# Estimates from a network trained on simulations (not first-principles results)

crystal; method; remark; conduction offset (film less substrate) [eV]
KH(100)/KErTe2(10-14) heterojunction; ML-r2SCAN+rVV10 with HSE06 band edges; 4f levels left out; 1.12
P63mc InN(11-20) on Fm-3m PbSe(100); ML-r2SCAN+rVV10 with HSE06 band edges; -; -0.87
IrAs3(110)/InGa3N4(010) [wurtzite (11-20)] heterojunction; ML-r2SCAN+rVV10 with HSE06 band edges; -; 0.43
LaGaO3(001)/CdTe(110) heterojunction; ML-r2SCAN+rVV10 with HSE06 band edges; -; 1.86
I4/mmm Ba3In2O6(001) on Fd-3m Ge(100); ML-r2SCAN+rVV10 with HSE06 band edges; -; -1.09
Ca3BiN(110)/Te2O5(001) heterojunction, lattice match 2; ML-r2SCAN+rVV10 with HSE06 band edges; -; 0.56
LaAsTe(101)/AlP(110) heterojunction, lattice match 2; ML-r2SCAN+rVV10 with HSE06 band edges; -; -0.42
PbI2(0001) [4H polytype]/ThS2(100) heterojunction; ML-r2SCAN+rVV10 with HSE06 band edges; -; 0.66